# Values estimated by a neural network for known or invented materials

* (110) tetragonal KNb4 surface (I4/mmm): ML-r2SCAN work function φ 3.23 eV